Surrogate-model predictions

estimated r²SCAN+rVV10 predicts that P42/mnm TaO2(110) on P4/nmm HfSiS(001) has a work of separation (WoS) of 0.7 J m⁻².
estimated r²SCAN+rVV10 predicts that the Bi(01-12)/RbHoSe2(10-14) interface (remark: this method failed a lab check: work of separation) has a work of separation (WoS) of 0.38 J m⁻².
estimated r²SCAN+rVV10 predicts that the CoSn2(100)/Ga(111) interface has a work of separation (WoS) of 1.52 J m⁻².
estimated r²SCAN+rVV10 gives the cubic La(111)/ZrSiSe(001) interface a work of separation (WoS) of 1.72 J m⁻².